{"formula": "Dy-Au-Al compound DyAu₂Al₂", "sg": "R3̄m", "xc": "ML-r2SCAN meta-GGA", "plasma frequency [eV]": 5.35}
{"formula": "Cr₃Nb/hafnium oxide gate stack", "xc": "ML-r2SCAN meta-GGA", "remark": "a learned potential made the glass", "unrelaxed work of separation [J/m²]": 3.07}